Estimates, from a fitted model

# ML-estimated highest phonon frequency [cm⁻¹]; ML-estimated modulus of rigidity [GPa]; ML-estimated atomic volume Ω [Å³]; ML-estimated fusion temperature [kelvin]
BeCd2S3 (F-43m): 530 26.5 20.7 1511
MgRuF6 (R-3): 650 25.2 12.73 922
ErOsP: 360 80 17.21 2311
Cs2CdBr6: 210 6.3 35.1 756
Li3VS4: 520 9.7 21.0 1012
NaNiCl3: 330 10.9 21.7 825
LiDy2SeBrO5: 830 28.7 15.68 1398
Ga2Ir2O7: 760 88 10.30 1544
EuY6: 140 19.4 35.0 1392
Co0.95Ni0.05Cr2O4: 690 77 10.33 2318
Y2MgMn3O10: 710 95 10.77 1847
Nd2Br3N: 380 18.8 26.8 1263
GdBiTe: 150 31.6 29.7 1565
Fe4Ta2Se9: 290 20.8 20.5 1339
Nd2MnCoO6: 630 68 11.47 1872
Ag2CuBr4: 230 6.7 25.6 593
Bi0.94Sb0.06: 110 13.1 34.7 547
BiSbN2 (P-6m2): 600 40.5 17.16 969
PrGa3(BO3)4: 1300 65 9.78 1495
LuScO3: 670 92 12.04 2445
SrNi2SeO6: 840 44.3 12.53 1647
B0.25O0.75: 1600 12.6 12.41 385
Li4HfSi2: 470 33.0 16.89 1236
Ta1.07P4Ir7.93: 450 96 13.86 1848